Machine-learning estimates, not calculations

Compound  Space group  Case  Method  Remark  Result
wurtzite ZnO  P63mc  nearest-neighbor N_O–Ni_i pair  surrogate HSE06  -  complex binding energy for (N_O–Ni_i)× formed from N_O′ + Ni_i• (positive if bound) 0.98 eV
HfO2  Pca21  nearest-neighbor V_Hf–Cr_i pair  surrogate HSE06  -  complex binding energy for (V_Hf–Cr_i)′′′′′ formed from V_Hf′′′′ + Cr_i′ (positive if bound) 0.56 eV
2H-MoS2  -  nearest-neighbor F_S–C_i pair  ML-predicted HSE06  -  complex binding energy for (F_S–C_i)× formed from F_S× + C_i× (positive if bound) 1.63 eV
LaAlO3  R-3c  Be migration by the interstitial mechanism, rhombohedral, charge +2  surrogate r²SCAN  -  migration barrier 1.3 eV
cubic GaP  -  nearest-neighbor C_P–Cu_i pair  estimated HSE06  -  complex binding energy for neutral pair from neutral constituents (positive if bound) 2.8 eV
low quartz (SiO2)  -  nearest-neighbor Ga_Si–Sn_Si pair  surrogate HSE06  -  complex binding energy for E_F at the VBM (positive if bound) 0.17 eV
4H-SiC  -  nearest-neighbor V_C–F_i pair  ML-predicted HSE06  -  complex binding energy for (V_C–F_i)• formed from V_C•• + F_i′ (positive if bound) 2.82 eV
fcc Al  -  O hopping between interstitial positions  ML-predicted r²SCAN  -  migration barrier 0.74 eV
alpha-Al2O3  R-3c  nearest-neighbor Ca_Al–N_i pair  surrogate HSE06  shallow levels aren't counted  (2+/+) level relative to the valence band maximum 0.88 eV
C  Fd-3m  nearest-neighbor Be_i–Cl_i pair  ML-HSE06  -  complex binding energy for E_F at the VBM (positive if bound) -0.16 eV
wurtzite AlN  -  nearest-neighbor Ga_Al–Nb_Al pair  ML-estimated HSE06  -  complex binding energy for E_F at the CBM (positive if bound) 0.12 eV
hexagonal La2O3  -  As hopping between interstitial positions, q=+1  surrogate HSE06  -  migration barrier 1.09 eV
alpha-GaN  -  nearest-neighbor C_Ga–Na_Ga pair  surrogate HSE06  shallow levels aren't counted  (0/-) level's depth below the conduction band minimum 1.93 eV
HfZrO4  Pc  Ti on Hf's site next to interstitial Cu, an ordered alloy  estimated HSE06  -  complex binding energy for (Ti_Hf–Cu_i)• formed from Ti_Hf× + Cu_i• (positive if bound) 0.39 eV
α-quartz GeO2  P3121  nearest-neighbor Sn_Ge–Mn_i pair  ML-estimated HSE06  -  complex binding energy for neutral pair from neutral constituents (positive if bound) 0.44 eV
monoclinic ZrO2  -  nearest-neighbor Ta_Zr–Zr_i pair  ML-predicted HSE06  shallow levels aren't counted  (4+/3+) level relative to the valence band maximum 3.15 eV
zircon-type HfSiO4  -  nearest-neighbor Re_Hf–F_i pair  estimated HSE06  -  complex binding energy for neutral pair from neutral constituents (positive if bound) 3.11 eV
c-Si  -  nearest-neighbor Fe_i–Fe_i pair  ML-estimated HSE06  -  complex binding energy for neutral pair from neutral constituents (positive if bound) 0.35 eV
rhombohedral YOF  -  vanadium hopping between interstitial positions, q=+3  surrogate r²SCAN  -  migration barrier 2.02 eV
B1 MgO  -  nearest-neighbor Nb_Mg–Mn_i pair  ML-HSE06  shallow levels aren't counted  (+/0) level relative to the valence band maximum 5.09 eV
zinc-blende InP  F-43m  nearest-neighbor Co_i–Cr_i pair  ML-HSE06  -  complex binding energy for (Co_i–Cr_i)•• formed from Co_i• + Cr_i• (positive if bound) -0.03 eV
bixbyite Y2O3  -  nearest-neighbor Ag_Y–Sc_Y pair  ML-predicted HSE06  shallow levels aren't counted  (+/0) level relative to the valence band maximum 0.71 eV
rutile TiO2  P42/mnm  vacancy of O next to interstitial Co  surrogate HSE06  shallow levels aren't counted  (+/0) level relative to the valence band maximum 3.12 eV
cubic Sc2O3  -  nearest-neighbor Si_Sc–Co_i pair  surrogate HSE06  -  complex binding energy for neutral pair from neutral constituents (positive if bound) 1.53 eV